La<sub>2</sub>Ni<sub>3</sub>AsPd<sub>3</sub>Pt [P3m1] by ML-DFT-r2SCAN => plasma energy 2.80 eV
Tm5Rh2In4 [Pbam] by ML-DFT-r2SCAN => plasma energy 3.12 eV
LiMn<sub>3</sub>Ni<sub>12</sub> [P4/mmm] by ML-DFT-r2SCAN => plasma energy 5.04 eV
Sc<sub>4</sub>Ir<sub>7</sub>P<sub>6</sub> [P-62m] by ML-DFT-r2SCAN => plasma energy 2.28 eV
FeS<sub>6</sub>Rh [Amm2] by ML-DFT-r2SCAN => plasma energy 1.45 eV
Sr<sub>3</sub>Al<sub>3</sub>Ga<sub>6</sub>MoPd<sub>2</sub> [Immm] by ML-DFT-r2SCAN => plasma energy 2.96 eV
Zr39NiB14P8 [I4/mcm] by ML-DFT-r2SCAN => plasma energy 1.89 eV
Mg4Pd2Zn [P4/mmm] by ML-DFT-r2SCAN => plasma energy 6.78 eV
LaPt4Bi [F-43m] by ML-DFT-r2SCAN => plasma energy 2.81 eV
Ba<sub>2</sub>Cu<sub>4</sub>Sb<sub>3</sub>As [P-4m2] by ML-DFT-r2SCAN => plasma energy 4.21 eV
Zr2Zn3InGa4 [P-4m2] by ML-DFT-r2SCAN => plasma energy 3.77 eV
Ca<sub>2</sub>Rh<sub>5</sub>InGa<sub>2</sub> [P-6] by ML-DFT-r2SCAN => plasma energy 3.39 eV
Sc2Zr3Sn4 [P21/c] by ML-DFT-r2SCAN => plasma energy 1.94 eV
Ga<sub>9</sub>Co<sub>3</sub>Ge<sub>14</sub>Mo<sub>4</sub> [P4/mbm] by ML-DFT-r2SCAN => plasma energy 1.86 eV
MgHf<sub>2</sub>Al<sub>3</sub> [R-3m] by ML-DFT-r2SCAN => plasma energy 3.18 eV
NaCoSb3Se8 [Cm] by ML-DFT-r2SCAN => plasma energy 1.34 eV